Neural-network predictions for real and hypothetical materials (not calculations):

With ML-r2SCAN, we obtain for a stack with a mixed oxide of aluminum (75%) and barium (25%) between amorphous SiO2 and amorphous HfO2 (remark: a learned potential made the glass; this method failed a lab check; the HfO2 is largely crystalline) a threshold shift of -0.402 V.

Calculations on a-SiO2/(Ca,In)Ox/a-HfO2 (interlayer with Ca:In = 50:50 and 3.6×10¹⁴ cations cm⁻²) with ML-r2SCAN (remark: a learned potential made the glass; this method failed a lab check; the HfO2 is largely crystalline) yield a threshold shift of -0.582 V.

With ML-r2SCAN, we obtain for SiO2/HfO2 (amorphous, dipole layer: Po oxide, cation dose: 10.9×10¹⁴/cm²) (remark: a learned potential made the glass; this method failed a lab check; the HfO2 is largely crystalline) a threshold shift of -0.844 V.

Calculations on amorphous SiO2/HfO2 with an oxide layer of 50% Ta and 50% W, at 3.6×10¹⁴ cations/cm² with ML-r2SCAN (remark: a learned potential made the glass; this method failed a lab check; the HfO2 is largely crystalline) yield a threshold shift of -0.231 V.